Machine-learning estimates, not calculations

When Hf₅Al₃N(10-10) on top of cubic La₂O₃(110) is calculated with ML-r2SCAN+rVV10 (remark: this method failed a lab check: work of separation), the work of separation is 1.34 J/m².
We ran ML-r2SCAN+rVV10 on RhSi(110) on top of Nb(110) and found that its work of separation is 4.11 J/m².